Machine-learning estimates, not calculations

ferroelectric orthorhombic HfO2, nearest-neighbor pair of Be substituting for Hf and Ba replacing a Hf atom
functional: estimated HSE06
neutral-state association energy: 1.26 eV